# Estimates from a network trained on simulations for possibly hypothetical materials (not calculations)

| formula | functional | remark | energy of formation per atom [eV per atom] |
|---|---|---|---|
| Si–As–Te glass (27 at.% Si, 7 at.% As and 66 at.% Te) | ML-r2SCAN+D3 | a learned potential made the glass | 0.03 |
| Ge–Sb–Te–Se glass (16 at.% Ge, 8 at.% Sb, 62 at.% Te and 14 at.% Se) | ML-r2SCAN+D3 | a learned potential made the glass | 0.02 |
| amorphous Sb61Mg39 oxynitride with 40% N | ML-DFT-r2SCAN | a learned potential made the glass | -1.45 |
| La0.74Nb0.15Ga0.11Ox glass | ML-DFT-r2SCAN | a learned potential made the glass | -3.24 |
| Ga–Ge–As–Se glass (14 at.% Ga, 25 at.% Ge, 17 at.% As and 44 at.% Se) | ML-r2SCAN+D3 | a learned potential made the glass | -0.21 |
| Ge–As–Sb–Se glass (16 at.% Ge, 35 at.% As, 15 at.% Sb and 34 at.% Se) | ML-r2SCAN+D3 | a learned potential made the glass | -0.02 |
| Si-Y-O-N glass (cation ratio Si:Y = 67:33, N/(N+O) = 0.2) | ML-DFT-r2SCAN | a learned potential made the glass | -2.79 |
| amorphous Sb oxynitride with 37% N | ML-DFT-r2SCAN | a learned potential made the glass | -1.10 |
| amorphous Si49Al21Sc19Ti11 oxynitride with 25% N | ML-DFT-r2SCAN | a learned potential made the glass | -2.60 |
| Si-Sc-Ti-La-O-N glass (cation ratio Si:Sc:Ti:La = 52:23:18:7, N/(N+O) = 0.06) | ML-DFT-r2SCAN | a learned potential made the glass | -3.05 |
| Si-Y-O-N glass (cation ratio Si:Y = 83:17, N/(N+O) = 0.3) | ML-DFT-r2SCAN | a learned potential made the glass | -2.41 |
| Si–Sb–Se–O glass (8 at.% Si, 7 at.% Sb, 21 at.% Se and 64 at.% O) | ML-r2SCAN+D3 | a learned potential made the glass | -1.79 |
| Si-Ta-Ti-O-N glass (cation ratio Si:Ta:Ti = 71:21:8, N/(N+O) = 0.22) | ML-DFT-r2SCAN | a learned potential made the glass | -2.44 |
| Ga–Ge–Te glass (5 at.% Ga, 8 at.% Ge and 87 at.% Te) | ML-r2SCAN+D3 | a learned potential made the glass | 0.06 |
| Al–Ge–Se glass (11 at.% Al, 10 at.% Ge and 79 at.% Se) | ML-r2SCAN+D3 | a learned potential made the glass | -0.21 |
| amorphous Si96Ti4 oxide | ML-DFT-r2SCAN | a learned potential made the glass | -2.92 |